Surrogate-model predictions

## P63/mmc Cd(10-11) on Fm-3m Al(111)
surrogate r²SCAN+rVV10 results
work of separation: 1.39 J/m²

## Pm-3m SrTl(100) on Pnma BiCuS2(001)
surrogate r²SCAN+rVV10 results
remark: this method failed a lab check: work of separation
work of separation: 2.27 J/m²

## Ce(111) on Ta-ended Ta2B(001) (CuAl2 structure)
surrogate r²SCAN+rVV10 results
remark: this method has passed no lab check, and failed one on pairs that react
work of separation: 3.13 J/m²

## CdTe(111)A with a NbIr3(111) overlayer
surrogate r²SCAN+rVV10 results
remark: this method failed a lab check: work of separation
work of separation: 1.52 J/m²

## Pm-3m LiTl(100) on R-3c AlF3(01-12)
surrogate r²SCAN+rVV10 results
remark: this method failed a lab check: work of separation
work of separation: 0.86 J/m²

## Sr2Sn(100) with a ScSi(001) overlayer
surrogate r²SCAN+rVV10 results
remark: this method failed a lab check: work of separation
work of separation: 1.16 J/m²

## monoclinic Ga2O3(100) with a Sr4P2O(001) overlayer
surrogate r²SCAN+rVV10 results
work of separation: 0.86 J/m²

## BeS(110) with a Zn(0001) overlayer
surrogate r²SCAN+rVV10 results
remark: this method failed a lab check: work of separation
work of separation: 0.33 J/m²

## P-31m Ta2N(10-10) on Pnma Co2Si(001)
surrogate r²SCAN+rVV10 results
work of separation: 3.95 J/m²

## SrS(100) with a Ga4GeO8(001) overlayer
surrogate r²SCAN+rVV10 results
work of separation: 0.9 J/m²

## interface between Re(0001) and KBr(001) (rock salt structure)
surrogate r²SCAN+rVV10 results
remark: this method failed a lab check: a work of adhesion's change between two substrates
work of separation: 0.47 J/m²

## PtSb(10-10) with a ZrGe(010) overlayer
surrogate r²SCAN+rVV10 results
work of separation: 1.66 J/m²

## Na2HgO2(001) with a Ca(100) overlayer
surrogate r²SCAN+rVV10 results
remark: this method failed a lab check: work of separation
work of separation: 0.94 J/m²

## CaPtO3(001) with a TaAs(101) overlayer
surrogate r²SCAN+rVV10 results
remark: this method failed a lab check: work of separation
work of separation: 1.6 J/m²

## hexagonal ZnS(0001)A with a Ti(0001) overlayer
surrogate r²SCAN+rVV10 results
remark: this method failed a lab check: work of separation
work of separation: 2.47 J/m²

## P6/mmm NbB2(10-11) on P-3m1 Ti2O(0001)
surrogate r²SCAN+rVV10 results
work of separation: 4.66 J/m²